Machine-learning estimates, not calculations

* wurtzite ZnO, Br on O's site next to interstitial Li: ML-estimated HSE06 binding energy for E_F pinned at the conduction band's bottom -0.36 eV